These calculated values have been blurred a little, so none is exact

approximate HSE06 run on alpha-quartz silicon dioxide, Al–Al complex (Al_Si–Al_Si) finished: complex binding energy for Al_Si⁰ + Al_Si⁺¹ ⇌ (Al_Si–Al_Si)⁺¹ (isolated defects minus complex) = 0.08 eV
approximate HSE06 run on h-boron nitride, Al–B complex (Al_B–B_N) finished: complex binding energy for Al_B⁰ + B_N⁰ ⇌ (Al_B–B_N)⁰ (isolated defects minus complex) = 0.7 eV
approximate HSE06 run on rhombohedral lanthanum aluminum oxide (R3̄c, no. 167), N–vacancy complex (N_O–V_Al) (remark: N_O–v_Al(+5) may not be converged; the host may rearrange around v_Al(+2); a lower state of v_Al(+2) may be missing) finished: complex binding energy for N_O⁺³ + V_Al⁺² ⇌ (N_O–V_Al)⁺⁵ (isolated defects minus complex) = 7.29 eV
approximate HSE06 run on gallium(III) nitride (GaN), P–H complex (P_N–Hᵢ) finished: complex binding energy for P_N⁰ + Hᵢ⁻¹ ⇌ (P_N–Hᵢ)⁻¹ (isolated defects minus complex) = 0.4 eV
approximate HSE06 run on indium gallium zinc oxide (InGaZnO₄) (P2/m, no. 10), Al–Sn complex (Al_Zn–Sn_Ga), an ordered alloy finished: complex binding energy for Al_Zn⁺¹ + Sn_Ga⁺¹ ⇌ (Al_Zn–Sn_Ga)⁺² (isolated defects minus complex) = -0.23 eV
approximate HSE06 run on germanium (Ge), Bi–P complex (Bi_Ge–P_Ge) finished: complex binding energy for Fermi energy at the conduction band edge (isolated defects minus complex) = 0.94 eV
approximate HSE06 run on cubic indium sesquioxide, O–O complex (Oᵢ–Oᵢ) finished: complex binding energy for Oᵢ⁺¹ + Oᵢ⁺¹ ⇌ (Oᵢ–Oᵢ)⁺² (isolated defects minus complex) = -0.3 eV
approximate HSE06 run on hafnium zirconate (HfZrO₄) (Pc, no. 7), C–C complex (C_O–C_O), an ordered alloy (remark: the host may rearrange around C_O–C_O(+6); C_O–C_O(+6) may not be converged; a level of C_O–C_O may be missing) finished: complex binding energy for C_O⁺³ + C_O⁺³ ⇌ (C_O–C_O)⁺⁶ (isolated defects minus complex) = 1.34 eV
approximate HSE06 run on zinc-blende ZnSe (F-43m), Li on Zn's site next to N on Se's site (remark: the host may rearrange around Li_Zn–N_Se(+1)) finished: complex binding energy for Li_Zn⁻¹ + N_Se⁻¹ + 3 h⁺ ⇌ (Li_Zn–N_Se)⁺¹ (isolated defects minus complex) = 1.1 eV
approximate HSE06 run on zircon-type hafnium orthosilicate, Y–H complex (Y_Hf–Hᵢ) finished: complex binding energy for Y_Hf⁰ + Hᵢ⁺¹ ⇌ (Y_Hf–Hᵢ)⁺¹ (isolated defects minus complex) = 0.1 eV
approximate HSE06 run on diamond cubic Si (Fd-3m), interstitial F next to interstitial F finished: complex binding energy for neutral defects (isolated defects minus complex) = 1.67 eV
approximate HSE06 run on monoclinic hafnium dioxide (P2₁/c, no. 14), Zr–O complex (Zr_Hf–Oᵢ) finished: complex binding energy for Zr_Hf⁰ + Oᵢ⁻² ⇌ (Zr_Hf–Oᵢ)⁻² (isolated defects minus complex) = -0.54 eV
approximate HSE06 run on gallium(III) antimonide (GaSb), Si–vacancy complex (Si_Sb–V_Ga) (remark: Si_Sb–v_Ga can rearrange into a lower defect) finished: complex binding energy for Si_Sb⁻¹ + V_Ga⁻¹ + h⁺ ⇌ (Si_Sb–V_Ga)⁻¹ (isolated defects minus complex) = 0.11 eV
approximate HSE06 run on 2H-MoS2 (P63/mmc), Ta on Mo's site next to a vacancy of S finished: complex binding energy for Fermi energy at the conduction band edge (isolated defects minus complex) = -0.11 eV
approximate HSE06 run on rutile germanium oxide, Si–vacancy complex (Si_Ge–V_O) finished: complex binding energy for neutral defects (isolated defects minus complex) = -0.05 eV
approximate HSE06 run on α-Al2O3 (R-3c), Ge on Al's site next to Mg on Al's site finished: complex binding energy for Ge_Al⁺¹ + Mg_Al⁻¹ ⇌ (Ge_Al–Mg_Al)⁰ (isolated defects minus complex) = 0.52 eV